Surrogate-model predictions

α-Al2O3, nearest-neighbor pair of an extra, interstitial Na atom and Cl in place of one O atom by surrogate HSE06 (remark: shallow levels aren't counted) → transition level above valence band (+2/0) 6.95 eV
4H-SiC in P63mc, Ge on the C site next to substitutional Ge on the C sublattice by ML-HSE06 → binding energy (positive if they attract) (Ge_C(0) + Ge_C(0) → Ge_C–Ge_C(0)) -0.28 eV